These calculated values have been blurred a little, so none is exact

According to approximate r2SCAN, the Mo–vacancy pair moving on the Ni sublattice in fcc Ni in Fm-3m has a migration energy (E_m) for three-dimensional transport of 1.31 eV.
According to approximate HSE06, interstitial Ca diffusion in wurtzite GaN in P6_3mc (q=+2) has a 2D migration barrier in the (0 0 1) plane of 1.21 eV.
At the approximate HSE06 level, the C–vacancy pair moving on the O sublattice in garnet Y3Al5O12 in Ia-3d (q=0) shows a migration energy (E_m) for three-dimensional transport of 2.85 eV.
At the approximate HSE06 level, interstitial B diffusion in hexagonal La2O3 in P-3m1 (q=-1, unpaired electrons: 2) (remark: If the spin changes on the way, to 0 unpaired electrons, the barrier in r2SCAN could be as low as 1.32 eV; If the spin changes on the way, to 0 unpaired electrons, the barrier in HSE06 could be as low as 1.39 eV) shows a 2D migration barrier in the (0 0 1) plane of 2.06 eV.